Ti6O(0001)/InGaAs2(112) [zincblende (110)] interface | ML-r2SCAN+rVV10 (remark: this method failed a lab check) | work of separation: 2.80 J/m²
(0001) CoPdCu2 surface in P-6m2 | ML-r2SCAN | work function: 4.77 eV
In0.375Ga0.625As/In0.5Ga0.5As heterojunction, coherently strained to (001)-oriented InP | ML-HSE06+SOC (remark: this method failed a lab check) | hole barrier from the first layer into the second: 0.04 eV
crystalline ZnWN2/amorphous HfSiO4 stack | ML-r2SCAN (remark: a learned potential made the glass) | unrelaxed work of separation: 1.26 J/m²